Within ML-DFT-r2SCAN, monoclinic La6Ir2PtAg3 (C2/m, No. 12) is found to have a real permittivity ε′ at 633 nm of -6.
Ca2ZnSi3 (Imm2) was studied in ML-DFT-r2SCAN, where its real permittivity ε′ at 633 nm equals 2.
Within ML-DFT-r2SCAN, CuIn2RuP4 (I-42m) is found to have a real permittivity ε′ at 633 nm of 6.
tetragonal CaSb6As2 (P4/mmm, No. 123) was studied in ML-DFT-r2SCAN, where its real permittivity ε′ at 633 nm equals -26.
ScPtAl3 (Pnma) was studied in ML-DFT-r2SCAN, where its real permittivity ε′ at 633 nm equals 1.
tetragonal CoPd3Cu2 (P4/mmm, No. 123) was studied in ML-DFT-r2SCAN, where its real permittivity ε′ at 633 nm equals -11.
Within ML-DFT-r2SCAN, orthorhombic VRuIrPt (Pmmm, No. 47) is found to have a real permittivity ε′ at 633 nm of -3.
monoclinic Ni8Si2As (C2/m, No. 12) was studied in ML-DFT-r2SCAN, where its real permittivity ε′ at 633 nm equals -3.